Provenance: each value below was estimated by a machine-learned model emulating the named method, and none was calculated or measured. Some random noise has been added.

For a system consisting of Ag at an interstitial site at the junction of amorphous In0.9P0.1O1.6 and Si(001) (remark: an idealized interface; a learned potential made the glass), the ML-predicted r2SCAN interfacial segregation energy (energy at the preferred interface site, taking the semiconductor interior as zero) is about -0.7 eV.
With the ML-predicted r2SCAN functional, the energy of segregation (dopant at the optimal interface site minus dopant in the semiconductor) for the B-on-Ge substitution at the Lu5Si3/Ge(001) interface (remark: an idealized interface) works out to about -0.35 eV.
For one Zr atom in an interstitial position at the boundary between Si(111) and a film of Rh2Si (remark: an idealized interface), we find the ML-predicted r2SCAN energy of segregation (dopant at the optimal interface site minus dopant in the semiconductor) to be -3.2 eV.
The value we adopt for the ML-predicted r2SCAN segregation energy per atom (most stable interface position minus a position inside the semiconductor) of Mo at an interstitial site at the interface of ScNiSi on Si(001) (remark: an idealized interface) is -1.9 eV.
The ML-predicted r2SCAN prediction for the bulk-to-interface segregation energy of substitutional Se on the Si site at the Si(001) face beneath a layer of Ir (remark: an idealized interface) is about -2.34 eV.
The ML-predicted r2SCAN prediction for the energy of segregation (dopant at the optimal interface site minus dopant in the semiconductor) of Au at an interstitial site at an interface site in the Fe3Si/Si(111) stack (remark: an idealized interface) is about -2.3 eV.
Q: What is the ML-predicted r2SCAN segregation energy (dopant energy at the best interface site minus that inside the semiconductor) for an interstitial H atom at an interface site in the Cd/Si(001) stack (remark: an idealized interface)? A: -1.13 eV.
The ML-predicted r2SCAN prediction for the bulk-to-interface transfer energy (dopant energy at the best interface site minus that in the semiconductor) of Zn substituting for Si at the interface that Si(111) forms with IrGe (MnP type) (remark: an idealized interface) is -1.13 eV.
What does ML-predicted r2SCAN give for the segregation energy (final minus initial energy as the dopant leaves the semiconductor interior for the best interface site) of Mo at an interstitial site located at the SiGe(110)/Pt3Si boundary (remark: an idealized interface)? about -2.2 eV.
The ML-predicted r2SCAN functional places the interface segregation energy (referenced to the dopant inside the semiconductor, negative if the best interface site attracts it) for As substituting for Si at the SiGe(001) face beneath a layer of amorphous Hf0.7Al0.3O1.59N0.18 (remark: an idealized interface; a learned potential made the glass) at -0.4 eV.
Within ML-predicted r2SCAN, the dopant segregation energy for an interface between amorphous Hf0.5Zr0.5O1.45N0.36 and Si(001) containing the Al interstitial (remark: an idealized interface; a learned potential made the glass) comes to -3.9 eV.
Modelling Ru at an interstitial site in the interfacial region of amorphous Dy0.9Si0.1O1.55/SiGe(001) (remark: an idealized interface; a learned potential made the glass) with ML-predicted r2SCAN, one finds that the interfacial segregation energy is -0.37 eV.
Q: What is the ML-predicted r2SCAN segregation energy per dopant atom for GdSi on Ge(110) with one Be atom in place of a host Ge atom at the interface (remark: an idealized interface)? A: -1.23 eV.
According to ML-predicted r2SCAN, the segregation energy for one vanadium atom in an interstitial position at the buried interface of Tm-covered SiGe(001) (remark: an idealized interface) equals -1.6 eV.
The table lists the ML-predicted r2SCAN segregation energy per dopant atom for substitutional In on the Ge site at the Ge(111) face beneath a layer of Pt2Ge (remark: an idealized interface) as -0.9 eV.
